Properties predicted by machine learning for real and hypothetical materials (not first-principles results):

When a (1 0 2)-oriented surface of tetragonal FeIn2SiAs4 in I-42m, tetragonal is calculated with ML-r2SCAN, the VBM depth below vacuum is 5.0 eV.
We ran ML-r2SCAN on a (1 0 2)-oriented surface of tetragonal HgCaMg2S4 in I-42m, tetragonal and found that its VBM depth below vacuum is 6.0 eV.
When a (0 0 1)-oriented surface of triclinic ZnGa2S4 in P-1, triclinic is calculated with ML-r2SCAN, the VBM depth below vacuum is 6.4 eV.
When a (0 1 0)-oriented surface of orthorhombic V2O3F4 in Pcca, orthorhombic is calculated with ML-r2SCAN+rVV10, the VBM depth below vacuum is 9.4 eV.
We ran ML-r2SCAN+rVV10 on a (0 0 1)-oriented surface of orthorhombic KGa2GeAs in Pnma, orthorhombic and found that its VBM depth below vacuum is 2.9 eV.
When a (1 0 0)-oriented surface of monoclinic fergusonite-type HoNbO4 is calculated with ML-r2SCAN (remark: 4f levels left out), the VBM depth below vacuum is 7.5 eV.
We ran ML-r2SCAN+rVV10 on a (0001)-oriented surface of rhombohedral Cu3TaSeS3 in R3m, rhombohedral and found that its VBM depth below vacuum is 4.9 eV.
We ran ML-r2SCAN on a (1 0 2)-oriented surface of orthorhombic Er3O2F5 in Pnma, orthorhombic (remark: 4f levels left out) and found that its VBM depth below vacuum is 6.9 eV.
We ran ML-r2SCAN on a (1 0 0)-oriented surface of triclinic Sr3MoO6 in P1, triclinic and found that its VBM depth below vacuum is 4.4 eV.
When a (1 0 -1)-oriented surface of monoclinic La3YSe6 in P21/c, monoclinic is calculated with ML-r2SCAN+rVV10, the VBM depth below vacuum is 5.4 eV.
When a (1 0 0)-oriented surface of orthorhombic SrAl4Se7 in Pmn21, orthorhombic is calculated with ML-r2SCAN, the VBM depth below vacuum is 5.3 eV.
When a (1 1 0)-oriented surface of cubic TiPtSi in F-43m, cubic is calculated with ML-r2SCAN, the VBM depth below vacuum is 4.3 eV.
When a (1 0 0)-oriented surface of orthorhombic Sc2CaS4 in Pnma, orthorhombic is calculated with ML-r2SCAN, the VBM depth below vacuum is 5.4 eV.
When a (1 1 -1)-oriented surface of monoclinic Cs2KB6O10Cl in Cm, monoclinic is calculated with ML-r2SCAN, the VBM depth below vacuum is 5.7 eV.
When a (0 1 0)-oriented surface of orthorhombic HgZnS2 in Pmc21, orthorhombic is calculated with ML-r2SCAN, the VBM depth below vacuum is 6.0 eV.
We ran ML-r2SCAN+rVV10 on a (0 1 0)-oriented surface of orthorhombic CuGaZrSe2S in Cmcm, orthorhombic and found that its VBM depth below vacuum is 4.9 eV.
When the (112) surface of Li3Mg2NpS6 in C2/m is calculated with ML-r2SCAN, the VBM depth below vacuum is 5.5 eV.
We ran ML-r2SCAN on a (0001)-oriented surface of mazorite (Ba3(PO4)2) and found that its VBM depth below vacuum is 4.4 eV.
We ran ML-r2SCAN+rVV10 on a (0 1 0)-oriented surface of monoclinic InGa2Sb3 in Cc, monoclinic and found that its VBM depth below vacuum is 4.7 eV.
When the (01-12) surface of BaGaSnH in P3m1 is calculated with ML-r2SCAN+rVV10, the VBM depth below vacuum is 3.7 eV.
We ran ML-r2SCAN+rVV10 on a (1 0 0)-oriented surface of orthorhombic Lu2MnTiS6 in Fdd2, orthorhombic and found that its VBM depth below vacuum is 5.6 eV.
When a (0 1 0)-oriented surface of orthorhombic Tl2CuCl2F2 in Cmce, orthorhombic is calculated with ML-r2SCAN+U, the VBM depth below vacuum is 6.3 eV.
We ran ML-r2SCAN on a (2 0 -1)-oriented surface of monoclinic K2Bi2V2WO12 in Cc, monoclinic and found that its VBM depth below vacuum is 6.2 eV.
We ran ML-r2SCAN on a (0 1 0)-oriented surface of orthorhombic Ca2(NH2)F3 in Pmn21, orthorhombic and found that its VBM depth below vacuum is 5.3 eV.